# ML estimates for known or invented materials

crystal & symmetry & case & method & remark & result \\
\hline
Rb3PO4 & Pnma & (100) surface & ML-r2SCAN+U & - & ionisation energy 4.33 eV \\
(010) LaCoSn$_2$ surface & No. 63 & - & ML-r²SCAN & - & electron work function 4.48 eV \\
film of Y$_2$Ti$_2$O$_7$ (110) on BaSnO$_3$ (110) & - & - & ML-r2SCAN+rVV10 with HSE06 band edges & - & hole barrier from Y$_2$Ti$_2$O$_7$ into BaSnO$_3$ 0.03 eV \\
NaInGe2 & P212121 & neutral In vacancy, In-rich & ML-r²SCAN & - & formation enthalpy 2.06 eV \\
Pt(111) on LiCl(001) (rock salt structure) & - & - & ML-r2SCAN+rVV10 with HSE06 band edges & - & n-SBH 4.85 eV \\
a-SiTaON (26.8 at.% Si, 6.7 at.% Ta, 58.5 at.% O and 8 at.% N) & - & - & ML-r²SCAN & a learned potential made the glass & energy of formation per atom -2.64 eV/atom \\
K$_3$Fe$_2$H$_9$ & No. 194 & - & ML-r²SCAN & without LO-TO splitting & highest Γ-point phonon frequency 1794 cm-1 \\
Fd-3m Ge(110) on Pna21 ZnCl2(010) & - & - & ML-r2SCAN+rVV10 & this method failed a lab check & work of separation 0.80 J m-2 \\
Cs$_2$PoI$_4$Cl$_2$ & No. 139 & - & ML-r2SCAN+rVV10 & - & effective mass of a hole (m*$_h$) 1.11 m_e \\
Ag (111)/CuBS$_2$ (103) Schottky contact & - & - & ML-r2SCAN+rVV10 with HSE06 band edges & this method failed a lab check & n-SBH 1.43 eV \\
amorphous YAlZrO$_x$N$_y$ (Y:Al:Zr = 58:36:6, O:N = 63:37) & - & - & ML-r2SCAN+rVV10 & a learned potential made the glass & Young's modulus 123 GPa \\
TmLiS$_2$ & No. 62 & - & ML-r²SCAN & - & static dielectric constant κ 13.2 \\